Estimates for ideal, clean interfaces

Calculations on the B32 LiGa(110)/rhombohedral KHoS$_2$(10$\bar{1}$4) interface with estimated r2SCAN+rVV10 (remark: this method failed a lab check: work of separation) yield a W$_{sep}$ of 0.79 J/m^2.

Calculations on the cubic BAs(110)/hexagonal BaAgSb(0001) interface with estimated r2SCAN+rVV10 yield a W$_{sep}$ of 0.59 J/m^2.

With estimated r2SCAN+rVV10, we obtain for the hexagonal GaN(0001)A/hexagonal ZnO(0001)B interface a W$_{sep}$ of 4.18 J/m^2.

With estimated r2SCAN+rVV10, we obtain for P-3m1 AgScSe2(10-12) on I-4 BPO4(100) a W$_{sep}$ of 0.31 J/m^2.

Calculations on the trigonal IrGe$_4$(10$\bar{1}$1)/pyrite-type PdAs$_2$(100) interface with estimated r2SCAN+rVV10 yield a W$_{sep}$ of 1.61 J/m^2.

With estimated r2SCAN+rVV10, we obtain for the L12 NbRh$_3$(111)/bct In(110) interface a W$_{sep}$ of 3.02 J/m^2.

Calculations on the CaCu5-type ThIr$_5$(10$\bar{1}$0)/orthorhombic CuSbS$_2$(001) interface with estimated r2SCAN+rVV10 (remark: this method failed a lab check: work of separation) yield a W$_{sep}$ of 2.43 J/m^2.

Calculations on the rhombohedral Ga$_2$O$_3$(0001)/rhombohedral Ge$_4$As$_2$Te$_7$(0001) interface with estimated r2SCAN+rVV10 yield a W$_{sep}$ of 0.48 J/m^2.

With estimated r2SCAN+rVV10, we obtain for W$_5$Si$_3$(101) covered by Al(001) (remark: this method has passed no lab check, and failed one on pairs that react) a W$_{sep}$ of 3.24 J/m^2.

With estimated r2SCAN+rVV10, we obtain for the TiO$_2$(101) (I4$_1$/amd)/triclinic CaGe$_2$O$_5$(10$\bar{1}$) interface a W$_{sep}$ of 1.46 J/m^2.

With estimated r2SCAN+rVV10, we obtain for the tetragonal CoPt(101)/bcc Cr(110) interface a W$_{sep}$ of 5.19 J/m^2.

Calculations on the cubic TiW(100) [bcc (100)]/tetragonal Sr$_2$ZnN$_2$(001) interface with estimated r2SCAN+rVV10 (remark: this method failed a lab check: work of separation) yield a W$_{sep}$ of 1.63 J/m^2.

With estimated r2SCAN+rVV10, we obtain for Mo(110) on ZnF2(100) (rutile structure) (remark: this method has passed no lab check, and failed one on pairs that react) a W$_{sep}$ of 1.66 J/m^2.

Calculations on the tetragonal Zr$_2$Ni(101)/hexagonal MoC(10$\bar{1}$0) interface with estimated r2SCAN+rVV10 yield a W$_{sep}$ of 4.77 J/m^2.

With estimated r2SCAN+rVV10, we obtain for I4/mcm Ta2Si(211) on F-43m AlSb(100) (remark: this method failed a lab check: work of separation) a W$_{sep}$ of 2.26 J/m^2.

Calculations on the hexagonal Sm(0001)/cubic InAs(110) interface with estimated r2SCAN+rVV10 (remark: this method failed a lab check: work of separation) yield a W$_{sep}$ of 1.89 J/m^2.

Calculations on the hexagonal VB$_2$(10$\bar{1}$1)/hexagonal PbI$_2$(0001) [4H polytype] interface with estimated r2SCAN+rVV10 (remark: this method failed a lab check: work of separation) yield a W$_{sep}$ of 0.35 J/m^2.

Calculations on P63/m Ti3Se4(10-10) on P6/mmm NbAu2(10-11) with estimated r2SCAN+rVV10 yield a W$_{sep}$ of 1.86 J/m^2.

With estimated r2SCAN+rVV10, we obtain for the trigonal MgBe$_2$N$_2$(0001)/tetragonal PtS(101) interface a W$_{sep}$ of 0.7 J/m^2.

With estimated r2SCAN+rVV10, we obtain for the cubic KMgF$_3$(100)/orthorhombic perovskite KNbO$_3$(010) interface a W$_{sep}$ of 0.81 J/m^2.

With estimated r2SCAN+rVV10, we obtain for the A15 Nb$_3$Au(110)/orthorhombic Rh$_2$O$_3$(001) interface (remark: this method failed a lab check: work of separation) a W$_{sep}$ of 5.49 J/m^2.

Calculations on Pm-3m Pd3Sn(111) on Im-3m Cr(100) with estimated r2SCAN+rVV10 yield a W$_{sep}$ of 3.12 J/m^2.

Calculations on the AlB2-type ThNi$_2$(0001)/rhombohedral NaScO$_2$(0001) interface with estimated r2SCAN+rVV10 (remark: this method failed a lab check: work of separation) yield a W$_{sep}$ of 0.67 J/m^2.

Calculations on Fddd TiGe2(111) on R-3c Al2O3(0001) with estimated r2SCAN+rVV10 (remark: this method failed a lab check: work of separation) yield a W$_{sep}$ of 0.68 J/m^2.